Calculated results with some random noise added

## monoclinic HfO2, Ti replacing a Hf atom paired with an O interstitial
approximate HSE06 results
position of the -3/-4 level above the VBM: 4.97 eV